K2As2O5F2 (C2/c, No. 15) was studied in ML-DFT-r2SCAN, where its static dielectric constant ε0 equals 5.65.
a W2C(010)/SiS2(010) Schottky contact was studied in ML-r2SCAN+rVV10 with HSE06 band edges (remark: this method failed a lab check), where its ΦBn equals 1.83 eV.
Within ML-HSE06 + SOC, In0.25Ga0.75As0.1875Sb0.8125/In0.125Ga0.875As0.5625Sb0.4375 on GaSb(001) (remark: this method failed a lab check) is found to have a conduction-band edge of In0.125Ga0.875As0.5625Sb0.4375 above that of In0.25Ga0.75As0.1875Sb0.8125 of -0.22 eV.
Within an ML model of the study of a defect (r2SCAN+rVV10, against HSE06's band edges), interstitial K in BeHg4Se5 (I-4, No. 82) (remark: further charges may be stable) is found to have a mid-gap defect formation energy in the most favourable chemical-potential limit of 1.05 eV.
YbSc2Co10P9 (P4mm) was studied in ML-DFT-r2SCAN, where its B0 equals 179 GPa.
Within ML-r2SCAN+rVV10, Nb3Te2 (C2/m, No. 12) is found to have an estimated band gap of 0.00 eV.
a-Si0.07B0.57N0.16H0.2 (1.729 g/cc) was studied in ML-r2SCAN+rVV10 (remark: a learned potential made the glass), where its formation energy per atom equals -0.20 eV/atom.
K on the Ba site in BaFe2O7B2 (R32, No. 155) (growth conditions giving the lowest defect formation energy) was studied in ML-r2SCAN with HSE06 band edges (remark: further charges may be stable), where its defect formation energy with EF halfway between the VBM and CBM equals 0.60 eV.
The dilute limit of W doping in Rh was studied in ML-DFT-r2SCAN, where its dissolution energy from the elemental solute equals -1.14 eV.
a-S58Te24Sb18 was studied in ML-r2SCAN+rVV10 (remark: a learned potential made the glass), where its formation energy per atom equals 0.00 eV/atom.
Within ML-DFT-r2SCAN, the (100) surface of GaTi2TaO8 (P-1) is found to have an ionization potential (IP) of 7.90 eV.
Within ML-DFT-r2SCAN, Co2RuNiTb2 (P4/nmm, No. 129) is found to have a shear modulus μ of 41.7 GPa.
Within ML-DFT-r2SCAN, a (0001)-oriented BeHfB surface (P-6m2, No. 187) is found to have a vacuum work function of 3.72 eV.
Within ML-DD-RSH-CAM, O vacancy in As4O6 (I-43m) (remark: further charges may be stable) is found to have a charge-state transition level (0/+) referenced to the VBM of 2.60 eV.
the 6H-SiC(000-1)–Zr interface was studied in ML-DFT-r2SCAN, where its areal energy density of the interface equals -0.79 J m⁻².
Within ML-DFT-r2SCAN, Co5Fe6Si (Imm2, No. 44) is found to have a B0 of 202 GPa.